# Properties predicted by machine learning for real and hypothetical materials (not simulated directly)

Within ML-r2SCAN, quasi-harmonic to first order, Ba6Mg23 in Fm-3m is found to have a mean linear thermal expansion at 300 K by r2SCAN of 21 10⁻⁶/K.
Within ML-HSE06, Be₇P₃ON₉ in Pmm2, #25 is found to have a static permittivity of 8.
Within ML-r²SCAN, BaRu₄Sb₁₂ in Im3̄, #204 is found to have a mean linear thermal expansion at 300 K of 9 ppm/K.
amorphous Hf46Ti29Ta25 oxide was studied in ML-r²SCAN (remark: a learned potential made the glass), where its static dielectric constant equals 21.